A fitted model's guesses:

We ran ML-r²SCAN+rVV10 on a stack of two Cu3Se2S6Cl2 monolayers (remark: this method failed a lab check) and found that its work of adhesion is 0.29 J/m².

We ran ML-r²SCAN on the ZrGe2(10-12) surface [P6222] and found that its E_vac − EF is 4.0 eV.

When the point defect Mn_Zr in polar orthorhombic ZrO2 is calculated with ML-HSE06 (remark: further charges may be stable), the (+1/0) defect level above the top of the valence band is 0.6 eV.

When amorphous ZrO2 with a SbW metal gate is calculated with ML-r²SCAN (remark: a learned potential made the glass), the unrelaxed work of separation is 0.3 J/m².

We ran ML-HSE06 on CaCuO2 [I41/amd] and found that its ε∞ is 4.6.

We ran ML-r²SCAN on Sc6PdGe2 [P-62m] and found that its bulk modulus B is 85 GPa.

We ran ML-r²SCAN on amorphous Fe70B18C12 (remark: a learned potential made the glass) and found that its ρ is 7.2 g/cm^3.

When amorphous Nb–Sb (56 at.% Nb and 44 at.% Sb) is calculated with ML-r²SCAN+rVV10 (remark: a learned potential made the glass), the ρ is 7.6 g/cm^3.

When 1L TiS3/HfN(100) is calculated with ML-r²SCAN+rVV10, the unrelaxed work of separation W_sep is 3.5 J/m².

When PbTiSeO6 [P312] is calculated with ML-HSE06, the estimated VBM–CBM gap is 2.5 eV.

We ran ML-r²SCAN+D3 on amorphous Sb25As25S29Se21 (remark: a learned potential made the glass) and found that its estimated band gap (tail states excluded) is 1.6 eV.

We ran ML-r²SCAN+rVV10 on a film of tetragonal CaO2(001) on rhombohedral ZnTiO3(0001) (remark: this method failed a lab check) and found that its interfacial work of separation is 0.8 J/m².

We ran ML-r²SCAN with hybrid band edges on an amorphous Hf2As2O9 gate dielectric on GaSb (remark: a learned potential made the glass; this method failed a lab check) and found that its conduction-edge offset (Hf2As2O9 minus GaSb) is 2.0 eV.

When a film of orthorhombic Ca2Ge(001) on tetragonal CuAu(001) is calculated with ML-r²SCAN+rVV10 (remark: this method failed a lab check), the interfacial work of separation is 2.3 J/m².

When an amorphous Ho0.6Al0.4O1.5 gate dielectric on GaN is calculated with ML-r²SCAN with hybrid band edges (remark: a learned potential made the glass; this method failed a lab check; 4f levels left out), the conduction-edge offset (Ho0.6Al0.4O1.5 minus GaN) is 1.8 eV.

When Al0.125Ga0.875As/In0.6875Ga0.3125As on GaAs(110) is calculated with ML-HSE06+SOC (remark: this method failed a lab check), the CBM of In0.6875Ga0.3125As relative to Al0.125Ga0.875As is -0.5 eV.

We ran ML-HSE06+SOC on the GaSb/MgS0.1875Se0.8125 heterojunction, pseudomorphic on ZnTe(110) (remark: this method failed a lab check) and found that its CBM of MgS0.1875Se0.8125 relative to GaSb is 0.1 eV.

We ran ML-HSE06+SOC on the In0.1875Ga0.8125Sb/InAs heterojunction, pseudomorphic on GaSb(001) (remark: this method failed a lab check) and found that its VBM of In0.1875Ga0.8125Sb relative to InAs is 0.6 eV.

When Ca2Zr4GaGe5 [I4mm] is calculated with ML-PBEsol, the bulk modulus B is 91 GPa.

We ran ML-r²SCAN on the (001) surface of Sr3Gd2O6 [I4/mmm] and found that its E_vac − E_VBM is 4.4 eV.

When GaAsCo [Pnma] is calculated with ML-rev-vdW-DF2, the estimated VBM–CBM gap is 0.0 eV.

When Sb(0001) on LaScO3(100) (orthorhombic perovskite structure) is calculated with ML-r²SCAN+rVV10 with HSE06 band edges, the electron injection barrier is 3.2 eV.

When the point defect Si_Sr in SrIn2N2 [R-3m] is calculated with ML-r²SCAN with HSE06 band edges (remark: further charges may be stable), the (0/-1) defect level above the top of the valence band is 1.4 eV.

We ran ML-r²SCAN on Ge at infinite dilution in Zr [P6/mmm] and found that its solution energy relative to the elemental solute is -1.1 eV.

When Ho3Ir2Cu4 [R-3m] is calculated with ML-r²SCAN+rVV10 (remark: 4f levels left out), the estimated VBM–CBM gap is 0.0 eV.

We ran ML-r²SCAN on the Pd3Cu2Au10(010) surface [Cm] and found that its E_surf is 1.2 J/m².

When Ti2TaB6 [R3m] is calculated with ML-r²SCAN, the bare plasma frequency ωpl is 5.8 eV.

When the Ho3ScCr2S9(201) surface [Ia-3] is calculated with ML-r²SCAN (remark: 4f levels left out), the E_vac − E_VBM is 5.6 eV.

We ran ML-r²SCAN on HfV5Zn5Co8W [P4/mmm] and found that its formation energy is -0.1 eV atom⁻¹.

When SiO(SO3) [I-4] is calculated with ML-r²SCAN+rVV10, the formation energy is -2.0 eV atom⁻¹.

We ran ML-HSE06 on Be5H4Cl6 [Pnn2] and found that its estimated VBM–CBM gap is 7.0 eV.

When amorphous Ga–Sb–Te (18 at.% Ga, 9 at.% Sb and 73 at.% Te) is calculated with ML-r²SCAN with HSE06's shift (remark: a learned potential made the glass; this method failed a lab check), the estimated Tauc optical gap is 0.7 eV.